Predictions of a model fitted to DFT for materials that may not exist.

Task: estimate the ML-GGA-PBEsol result for Sc4Zr5 [R-3m, no. 166].
Answer: resistivity ρ at 300 K 99 μΩ cm

Task: estimate the ML-r²SCAN with HSE06 band edges result for a N dopant on a S site in Zn3BeS4 [I-42m, no. 121] (in the growth that favours it most) (remark: further charges may be stable).
Answer: formation energy ΔE_f with the Fermi level at the center of the bandgap 1.69 eV

Task: estimate the ML-r²SCAN+U result for KLaCu2Cl8 [P-1].
Answer: effective mass (holes) 9.5 m0

Q: What does ML-r²SCAN+rVV10 give for amorphous Si60Al40 oxynitride with 24% N (remark: a learned potential made the glass)?
A: The formation energy relative to the pure elements is -2.52 eV atom⁻¹.

Task: estimate the ML-r²SCAN+rVV10 result for Fm-3m RbBr(110) on Pn-3m Cu2O(111) (remark: this method failed a lab check).
Answer: interfacial work of separation 0.67 J m-2

Task: estimate the ML-r²SCAN result for crystalline WN on amorphous ZrO2 with 7 O/nm² between them (remark: a learned potential made the glass).
Answer: unrelaxed work of adhesion 4.17 J m-2

Task: estimate the ML-r²SCAN+rVV10 result for (B2O3)0.258(MgO)0.377(SiO2)0.365 glass (remark: a learned potential made the glass).
Answer: formation energy relative to the pure elements -2.80 eV atom⁻¹

Task: estimate the ML-r²SCAN+rVV10 with HSE06 band edges result for the SrPd5(0001) (P6/mmm)/PbI2(0001) (P63mc) [4H polytype] interface (remark: this method failed a lab check).
Answer: φ_Bn 0.20 eV

Task: estimate the ML-r²SCAN result for ordered MgYS0.5Se1.5 [C2/m, no. 12].
Answer: K_0 73 GPa

Task: estimate the ML-HSE result for FeF3(210) surface [C2, no. 5] (from the bulk band edges).
Answer: ionisation energy 11.87 eV

Task: estimate the ML-r²SCAN result for Ta2RhSn [I4/mmm].
Answer: Drude plasma energy ħΩ_p 4.69 eV

Q: What does ML-r²SCAN give for La22Cu14Ag28Pt3 [P-3m1, no. 164]?
A: The shear modulus is 19.8 GPa.

Task: estimate the ML model of a dielectric-dependent hybrid + SOC result for La0.5Y0.5Al0.5In0.5O3/PbTiO3 on SrHf0.25Ti0.75O3(001) (remark: this method failed a lab check).
Answer: barrier height for electrons going from the first layer to the second layer -2.62 eV

Task: estimate the ML-r²SCAN with HSE06 band edges result for a Br vacancy defect in Ca2OBr2 [P21/c, no. 14] (in the growth that favours it most) (remark: further charges may be stable).
Answer: formation energy ΔE_f with the Fermi level at the center of the bandgap -0.08 eV

Task: estimate the ML-HSE result for Mg3Ni3MnO8 [C2/m, no. 12].
Answer: predicted energy gap 3.42 eV

Q: What does ML-r²SCAN give for a solid solution of magnesium in tantalum at a temperature of 900 K?
A: The free energy change per solute atom on segregation from the bulk to grain boundaries is -0.62 eV.

Task: estimate the ML-HSE result for Te3Se [C2/m, no. 12].
Answer: predicted energy gap 0.00 eV

Task: estimate the ML-r²SCAN+rVV10 result for the Pd(001)/Nb-ended Nb2AlC(0001) interface (remark: this method failed a lab check).
Answer: interfacial work of separation 5.69 J m-2

Q: What does ML-r²SCAN+rVV10 give for (In2O3)0.613(HfO2)0.323(TiO2)0.065 glass (remark: a learned potential made the glass)?
A: The Young modulus is 114 GPa.

Task: estimate the ML-r²SCAN result for CeOTe [P4/nmm, no. 129].
Answer: predicted energy gap 0.03 eV

Q: What does ML-r²SCAN+rVV10 give for Zn4N2ClF [I-42m]?
A: The E_f is -0.79 eV atom⁻¹.

Q: What does ML-r²SCAN+rVV10 give for (TiO2)0.518(BaO)0.352(ZrO2)0.093(Nb2O5)0.036 glass (remark: a learned potential made the glass)?
A: The Young modulus is 72 GPa.

Task: estimate the ML-r²SCAN+rVV10 with HSE06 band edges result for a C dopant on a P site in Sr5P8 [C2/m, no. 12] (in the growth that favours it most) (remark: further charges may be stable).
Answer: formation energy ΔE_f with the Fermi level at the center of the bandgap 2.92 eV

Q: What does ML-r²SCAN give for BaIrGa4 [Pmma, no. 51]?
A: The E_f is -0.53 eV atom⁻¹.